Predictions of a model fitted to DFT (not simulated directly)

Calculations on a (120)-oriented surface of Y2ZnGeO6 (Pna21) (from the bulk band edges) with ML-r²SCAN yield an ionisation energy of 6.50 eV.
Calculations on CaNb2O6(100) [Pbcn] on BeO(0001)A [P63mc] with ML-r2SCAN+rVV10 with HSE06 band edges yield a VBM of the film relative to the substrate of 0.02 eV.
Calculations on Sr8Ca3CdO12 (Immm) with ML-r2SCAN+U (remark: without LO-TO splitting) yield a highest phonon wavenumber at q = 0 (without LO–TO splitting) of 469 cm⁻¹.
Calculations on a-Si0.75Sr0.17Ta0.08O0.4N0.98 with ML-r2SCAN with HSE06's shift (remark: a learned potential made the glass; this method failed a lab check) yield an estimated E_Tauc of 3.78 eV.
With ML-r2SCAN with HSE06 band edges, we obtain for the point defect V_Cu in Na2Al4Cu3PS7 (R3) (remark: further charges may be stable) a charge-state transition level (0/1−) referenced to the VBM of 0.36 eV.
With ML-PBEsol, we obtain for ThSi4As10P2 (C2/m) an enthalpy of formation of -0.19 eV atom⁻¹.
Calculations on Rb2KBa2U2O8(AsO4) (P-1) with ML-r2SCAN0 yield a static dielectric constant of 9.8.
With ML-r²SCAN, we obtain for the (101) surface of ScV2Al4 (I4/mmm) a γ_surf of 1.79 J/m2.
Calculations on the junction between NaSb0.75Ta0.25O3 and KNbO3, coherently strained to (001)-oriented SrZr0.25Ti0.75O3 with an ML model of a dielectric-dependent hybrid with spin–orbit coupling (remark: this method failed a lab check) yield a VBM of the first layer relative to the second layer of -0.61 eV.
With ML-r²SCAN, we obtain for perovskite dysprosium orthogallate (remark: 4f levels left out) an estimated E_g of 4.87 eV.
With ML-r2SCAN+U and PBEsol+U, we obtain for ZnFe3O8 (C2/m) an ε_inf of 11.0.
With ML-r²SCAN, we obtain for K2Li4Zr18O39 (R3) an isotropic average of the lattice thermal conductivity tensor at 300 K without isotopic disorder (phonon Boltzmann equation, r2SCAN meta-GGA) of 2.89 W/m-K.